| Compound | Symmetry | Case | Functional | Result |
|---|---|---|---|---|
| V2SbAsO9 | #9 | - | ML-r²SCAN | electron density-of-states effective mass 5 m_0 |
| HfTiBi intermetallic | #189 | - | ML-r²SCAN | atomisation energy per atom 4.5 eV atom⁻¹ |
| Yb5Pd3 intermetallic | #140 | - | ML-r²SCAN | intensity reflection coefficient at 550 nm 60 % |
| Sc2MoNi intermetallic | #123 | - | ML-r²SCAN | intensity reflection coefficient at 550 nm 54 % |
| C16H22ZnN4O8 | #2 | - | ML-r²SCAN+rVV10 shifted to the HSE06 gap | η_max of an ideal 0.5 μm thick solar cell (direct transitions only) 0 % |
| palladium silver selenide (Pd3AgSe) | #65 | - | ML-r²SCAN | position of the lowest plasmon resonance 15 eV |
| Ba3La2O6 | I4/mmm | at 300 K | ML-r²SCAN | median phonon scattering time for heat-carrying modes 1.2 ps |
| CaBaTiAu intermetallic | #216 | - | ML-r²SCAN | solar absorptance at zero transmittance 44 % |